These calculated values have been blurred a little, so none is exact

Crystal, Symmetry, Case, Functional, Result
diamond-cubic germanium, -, Si–vacancy pair (Si(Ge)–V(Ge)), approximate DFT-HSE06, "complex binding energy (Si(Ge)^{×} + V(Ge)^{×} → (Si(Ge)–V(Ge))^{×}, positive means attraction) 0.08 eV"
wurtzite aluminum nitride, P63mc, Y–H complex (Y(Al)–H(i)), approximate DFT-HSE06, "complex binding energy (Y(Al)^{×} + H(i)^{•} → (Y(Al)–H(i))^{•}, positive means attraction) 0.87 eV"